Estimated by a model fitted to DFT

wurtzite GaN, interstitial Ni atom in charge state +3 by ML-r2SCAN => hopping barrier for long-range diffusion 1.46 eV
HfO2 (space group P21/c), migration of interstitial nickel, monoclinic, charge +1 by ML-HSE06 => migration energy 2.65 eV
C (space group Fd-3m), Mn hopping via vacancies, diamond-cubic, on C's site, paired with a vacancy of C, charge +1 by surrogate r2SCAN => migration barrier 8.01 eV
CdTe (space group F-43m), C substituting Te and migrating via a Te vacancy in charge state 0, zinc-blende by estimated r2SCAN => migration enthalpy 1.55 eV